Surrogate-model predictions

When the Bi(01-12)/Cu3Ge(001) interface is calculated with ML-r2SCAN+rVV10, the work of separation is 1.28 J/m².

We ran ML-r2SCAN+rVV10 on F-43m CuBr(110) on P31c Si3N4(10-10) and found that its work of separation is 1.25 J/m².

We ran ML-r2SCAN+rVV10 on the Cu(111)/PtF4(100) interface (remark: this method failed a lab check: work of separation) and found that its work of separation is 1.64 J/m².

We ran ML-r2SCAN+rVV10 on the bcc W(110)/Ti3Al(10-10) interface and found that its work of separation is 4.85 J/m².

When the NiAl(110)/cubic CsPbBr3(110) interface is calculated with ML-r2SCAN+rVV10 (remark: this method failed a lab check: work of separation), the work of separation is 0.5 J/m².

We ran ML-r2SCAN+rVV10 on the NiSi2(111)/SrTl(110) interface and found that its work of separation is 1.85 J/m².

We ran ML-r2SCAN+rVV10 on Sr(111) bonded to N-terminated Ti3AlN(111) (remark: this method has passed no lab check, and failed one on pairs that react) and found that its work of separation is 1.83 J/m².

We ran ML-r2SCAN+rVV10 on P63/mmc Tl(0001) on P-3m1 MgCl2(0001) (remark: this method failed a lab check: work of separation) and found that its work of separation is 0.24 J/m².

When the CoSi2(111)/NbTe2(20-1) interface is calculated with ML-r2SCAN+rVV10, the work of separation is 0.73 J/m².

When P63/mmc Cd(0001) on P63/mmc Ru(0001) is calculated with ML-r2SCAN+rVV10, the work of separation is 2.73 J/m².

When I4/mcm Nb5Si3(100) on P4/mbm RbAlF4(001) is calculated with ML-r2SCAN+rVV10 (remark: this method failed a lab check: work of separation), the work of separation is 0.26 J/m².

When the YCu5(0001)/CoGa3(001) interface is calculated with ML-r2SCAN+rVV10, the work of separation is 2.9 J/m².

When the La2O2Te(102)/ZnAl2Se4(001) interface is calculated with ML-r2SCAN+rVV10, the work of separation is 1.19 J/m².

When Fd-3m MgIn2S4(100) on I41/a CaZnF4(001) is calculated with ML-r2SCAN+rVV10, the work of separation is 0.45 J/m².

We ran ML-r2SCAN+rVV10 on the LaB6(111)/FeAs2(001) interface (remark: this method failed a lab check: work of separation) and found that its work of separation is 1.9 J/m².

When P63/mmc Co(10-10) on Cmcm Ta3N5(001) is calculated with ML-r2SCAN+rVV10 (remark: this method failed a lab check: work of separation), the work of separation is 2.44 J/m².

We ran ML-r2SCAN+rVV10 on Fm-3m Co(100) on I4/mmm TiAl3(112) and found that its work of separation is 3.98 J/m².

We ran ML-r2SCAN+rVV10 on P63/mmc Zn(0001) on F-43m TiPtGe(110) (remark: this method failed a lab check: work of separation) and found that its work of separation is 2.28 J/m².

When the HgIn(01-12)/NbRh3(100) interface is calculated with ML-r2SCAN+rVV10, the work of separation is 3.14 J/m².

We ran ML-r2SCAN+rVV10 on the Y4C5(100)/NbAs(001) interface and found that its work of separation is 2.47 J/m².

We ran ML-r2SCAN+rVV10 on P42/mnm Ti2N(110) on P-3m1 MgBe2N2(0001) (remark: this method failed a lab check: work of separation) and found that its work of separation is 1.55 J/m².

We ran ML-r2SCAN+rVV10 on the PdCu3(111)/VRh3(100) interface and found that its work of separation is 4.17 J/m².

We ran ML-r2SCAN+rVV10 on the MgH2(100)/ZnF2(100) interface and found that its work of separation is 2.18 J/m².

We ran ML-r2SCAN+rVV10 on Re(0001) bonded to Ti2N(101) (remark: this method has passed no lab check, and failed one on pairs that react) and found that its work of separation is 3.87 J/m².

We ran ML-r2SCAN+rVV10 on the rhombohedral Ga2O3(01-12)/Sr3BiN(110) interface and found that its work of separation is 1.59 J/m².

When Pbcn Mo2C(010) on Fm-3m Na2S(111) is calculated with ML-r2SCAN+rVV10 (remark: this method failed a lab check: work of separation), the work of separation is 0.99 J/m².

When I41/amd Sn(100) on Pm-3m Ti3AlC(110) is calculated with ML-r2SCAN+rVV10, the work of separation is 3.33 J/m².

We ran ML-r2SCAN+rVV10 on the V3Sb(110)/KI(110) interface (remark: this method failed a lab check: work of separation) and found that its work of separation is 0.89 J/m².

When the V3B2(100)/NiO(100) interface is calculated with ML-r2SCAN+rVV10 (remark: this method failed a lab check: work of separation), the work of separation is 2.56 J/m².

We ran ML-r2SCAN+rVV10 on the Ni2Ge(001)/Al(111) interface and found that its work of separation is 3.93 J/m².

We ran ML-r2SCAN+rVV10 on the MgPd(111)/Sc3InN(100) interface and found that its work of separation is 2.83 J/m².

When the Cu2GeTe3(121)/Na3Sb(10-10) interface is calculated with ML-r2SCAN+rVV10 (remark: this method failed a lab check: work of separation), the work of separation is 0.75 J/m².